Machine-learning estimates for real and hypothetical materials (not first-principles results)

Task: estimate the ML-r2SCAN+rVV10 result for non-crystalline Si-Se (42 at.% Se, balance Si) (remark: a learned potential made the glass).
Answer: energy of formation -0.16 eV/atom

Task: estimate the ML-r2SCAN+rVV10 result for amorphous C57H32Si7N4 at 2.228 g/cm³ (remark: a learned potential made the glass).
Answer: energy of formation 0.18 eV/atom

Task: estimate the ML-r2SCAN+rVV10 result for non-crystalline Ti-Te-O (cation ratio Ti:Te = 63:37) (remark: a learned potential made the glass).
Answer: energy of formation -2.46 eV/atom

Task: estimate the ML-r2SCAN+rVV10 result for amorphous Sb29Co14As27S30 (remark: a learned potential made the glass).
Answer: energy of formation -0.15 eV/atom

Task: estimate the ML-r2SCAN+rVV10 result for non-crystalline Te-Ge-Se-Sb (34 at.% Ge, 26 at.% Se and 4 at.% Sb, balance Te) (remark: a learned potential made the glass).
Answer: energy of formation -0.04 eV/atom

Task: estimate the ML-r2SCAN+rVV10 result for non-crystalline Se-Te-Sb (25 at.% Te and 11 at.% Sb, balance Se) (remark: a learned potential made the glass).
Answer: energy of formation 0.04 eV/atom

Task: estimate the ML-r2SCAN+rVV10 result for non-crystalline SiAlBON (23.1 at.% Si, 9.1 at.% Al, 9.1 at.% B, 29.4 at.% O and 29.4 at.% N) (remark: a learned potential made the glass).
Answer: energy of formation -1.92 eV/atom

Q: What does ML-r2SCAN+rVV10 give for non-crystalline Ga-Se-Hf (33 at.% Se and 29 at.% Hf, balance Ga) (remark: a learned potential made the glass)?
A: The energy of formation is -0.68 eV/atom.

Task: estimate the ML-r2SCAN+rVV10 result for non-crystalline yttrium zirconium silicon oxide (Y0.63Zr0.22Si0.15O1.685) (remark: a learned potential made the glass).
Answer: energy of formation -3.70 eV/atom

Q: What does ML-r2SCAN+rVV10 give for amorphous Y53Lu47 oxide (remark: a learned potential made the glass)?
A: The energy of formation is -3.76 eV/atom.

Task: estimate the ML-r2SCAN+rVV10 result for non-crystalline HfBaAlON (24.5 at.% Hf, 14.3 at.% Ba, 2 at.% Al, 44.3 at.% O and 14.8 at.% N) (remark: a learned potential made the glass).
Answer: energy of formation -3.00 eV/atom

Q: What does ML-r2SCAN+rVV10 give for non-crystalline lanthanum titanium zirconium oxide (La0.45Ti0.39Zr0.16O1.775) (remark: a learned potential made the glass)?
A: The energy of formation is -3.63 eV/atom.